Ti3DyTe4 (titanium dysprosium telluride) (Cmmm) was studied in ML-r2SCAN+rVV10, where its visible light transmittance of a 10 nm film equals 53 %.
Mo2P2Se6 (P21/c) was studied in ML-r2SCAN+rVV10, where its estimated energy gap including spin-orbit interaction equals 1.2 eV.
Within ML-r2SCAN+rVV10, La2YSb3 (P-3m1) is found to have an interband ε2 at 3 eV of 11.
Within ML-r2SCAN+rVV10, RbAsTeS5 (Pmn21) is found to have an E_coh of 3.1 eV/atom.